Surrogate-model predictions

film of ZrTe3(001) on PtIn2(111) by surrogate r2SCAN+rVV10 => work of separation 0.65 J/m²
film of PtSb(10-11) on LaAsTe(101) by surrogate r2SCAN+rVV10 (remark: this method failed a lab check: work of separation) => work of separation 1.38 J/m²
film of cubic CdS(110) on Mg3Nb6O11(01-12) by surrogate r2SCAN+rVV10 => work of separation 1.34 J/m²
film of CaZrO3(100) on WS2(0001) by surrogate r2SCAN+rVV10 => work of separation 0.4 J/m²
Cu(001) deposited on TaN-terminated ε-TaN-type TaN(11−21) by surrogate r2SCAN+rVV10 (remark: this method has passed no lab check, and failed one on pairs that react) => work of separation 2.65 J/m²
film of TiAl(110) on cubic TaN(100) by surrogate r2SCAN+rVV10 => work of separation 2.58 J/m²
film of cubic GeTe(100) on MgAl2C2(0001) by surrogate r2SCAN+rVV10 => work of separation 0.88 J/m²
film of CrSb(10-10) on Cu3Sn(021) by surrogate r2SCAN+rVV10 => work of separation 1.78 J/m²
P63/mmc MoS2(0001) on I41/amd ScVO4(101) by surrogate r2SCAN+rVV10 => work of separation 0.39 J/m²
film of Ni2Si(001) on TiSi(001) by surrogate r2SCAN+rVV10 => work of separation 3.31 J/m²
P4/mbm Hf3Ge2(100) on Cmmm Ta5B6(010) by surrogate r2SCAN+rVV10 => work of separation 3.85 J/m²
film of Y4C5(010) on Ni2Ge(001) by surrogate r2SCAN+rVV10 => work of separation 3.88 J/m²